Estimated by a model fitted to DFT

According to ML-r2SCAN+rVV10, AuBr(001) with an InN(10-10) overlayer has a work of separation of 0.4 J/m². At the ML-r2SCAN+rVV10 level, Fm-3m DyH2(110) on Fm-3m Ag(111) shows a work of separation of 1.6 J/m².